## non-crystalline As₈Te₂₀Se₇₂ (at.%)
ML-r2SCAN meta-GGA results
remark: a learned potential made the glass
static relative permittivity: 14.5